ML-r2SCAN gives the (110) surface of Cs3(BF4)F2 [Cmc21] (from the bulk band edges) an ionization potential (IP) of 6.15 eV.
ML-r2SCAN+rVV10 predicts that the (010) surface of C9H7KO7 [P-1] (from the bulk band edges) has an ionization potential (IP) of 5.77 eV.
ML-HSE06 predicts that the (101) surface of CaAlSiN3 [P21] (from the bulk band edges) has an ionization potential (IP) of 5.18 eV.
ML-r2SCAN predicts that a (102̄) slab of H₁₇C₁₀Br₂N₃ [P2₁] (from the bulk band edges) has an ionization potential (IP) of 5.85 eV.
ML-r2SCAN+rVV10 predicts that a (121) slab of CdAl₂S₄ (cadmium thioaluminate) [Imma] (from the bulk band edges) has an ionization potential (IP) of 6.23 eV.
ML-HSE06 predicts that a (100) slab of Br₆Cl₉Mn₃O₅Rb₁₆ [I4/mmm] (from the bulk band edges) has an ionization potential (IP) of 4.50 eV.
ML-HSE06 gives a (0001) slab of CaO₉Si₃Sn [P6̄c2] (from the bulk band edges) an ionization potential (IP) of 5.75 eV.
ML-r2SCAN+rVV10 predicts that a (0001) slab of CsGdSe₂ [R3̄m] (from the bulk band edges) has an ionization potential (IP) of 1.81 eV.
ML-HSE06 predicts that a (0001) slab of BiGaO₆Te [P312] (from the bulk band edges) has an ionization potential (IP) of 5.77 eV.
ML-HSE06 gives a (100) slab of cubic zinc hexafluorozirconate (from the bulk band edges) an ionization potential (IP) of 11.42 eV.
ML-r2SCAN predicts that a (010) slab of BiMgO₅V [Pbca] (from the bulk band edges) has an ionization potential (IP) of 7.47 eV.
ML-r2SCAN+rVV10 gives a (001) slab of Ag₂CdSiTe₄ [I4̄2m] (from the bulk band edges) an ionization potential (IP) of 4.82 eV.